{"compound": "orthorhombic La₄NS₃", "space_group": "Cmmm", "method": "ML-DFT-r2SCAN", "modulus of elasticity [GPa]": 123}